1. CrFeCu4O8 (space group P321): ML-r²SCAN+U fractional change in magnetic moment per fractional change in volume 0.23
2. Li2Cu2GeTe4 (space group P21): ML-r²SCAN+rVV10 shifted to the HSE06 gap direct absorption onset at α = 1 μm⁻¹ 1.14 eV
3. UBa2Rb3Se6 (space group C2/m, No. 12): ML-r²SCAN+rVV10 largest atom-resolved magnetic moment 1.32 μ_B
4. YSrGe3C(10-13) slab (space group P63/mmc, No. 194): ML-r²SCAN directionally averaged tensile surface stress 0.68 N/m